Estimates, from a fitted model

Columns: ML-estimated E_g [electronvolts]; ML-estimated Debye characteristic temperature [kelvin]; ML-estimated compression modulus [GPa]; ML-estimated static relative permittivity; ML-estimated thermal conductivity [W/(m K)]
tetragonal magnesium indium aluminum telluride (MgInAlTe$_4$) (I$\bar{4}$) = 1.95 186 28.1 10 1.47
Sr$_{2.94}$Ba$_{0.06}$Bi$_{1.06}$N$_{0.97}$O$_{0.05}$ = 0.88 254 49.4 26 1.33
Ca$_4$Si$_3$S$_9$NiCl$_4$ = 2.58 296 38.3 8 1.32
Ca5Rh3O9F = 1.83 438 138 12 2.89
Cd0.68Zn0.5Te0.32Se0.5 = 1.31 187 44.3 14 1.05
Hf$_{0.5}$Ta$_{0.5}$N$_{0.89}$O$_{1.11}$ = 2.12 456 235 27 3.80
zinc gallium tungsten oxide (ZnGaW$_4$O$_7$) = 1.11 403 218 15 4.07
Ca$_{0.2}$Sr$_{0.8}$TbCuTe$_3$ = 1.29 188 41.0 15 0.95
orthorhombic Cd$_{1.92}$Be$_{0.08}$GaAgS$_4$ (Pmn2$_1$) = 2.33 235 63 9 1.27
Ag$_2$Mn$_{0.25}$Fe$_{0.75}$SnSe$_4$ = 1.08 176 47.4 12 0.57
zinc gallium iron oxide (Zn$_3$GaFeO$_6$) = 2.50 498 176 13 5.7
barium calcium indium oxide (Ba$_2$CaIn$_2$O$_6$) = 3.27 334 103 20 2.32
H7LaMg2Mn = 1.73 486 58 14 2.52
magnesium zinc selenide (Mg$_{0.3}$Zn$_{0.7}$Se) = 3.10 265 59 8 4.23
BaH$_2$NClO$_3$ = 4.22 236 26.1 6.5 1.32
FeGaMg2Na5O7 = 2.89 447 75 9 2.70
TeSO4 = 4.00 273 36.5 16 2.18
WS1.51Te0.49 (P-6m2) = 1.73 237 57 12 32.0
Rb$_2$TiP$_6$O$_{18}$ = 3.67 429 40.5 8 2.34
LiNb$_3$O$_{12}$Te$_2$ = 3.54 370 75 40 1.37
LiLa$_{0.85}$Sc$_{0.15}$SiS$_4$ = 3.46 311 47.8 13 1.20
KZr$_2$CF$_{11}$ = 7.23 242 21.2 6.5 1.48
Ca3Al2Sb4 = 0.97 247 42.2 18 2.01
yttrium indium nickel oxide (Y$_{0.04}$In$_{1.96}$NiO$_4$) = 2.91 409 174 12 5.4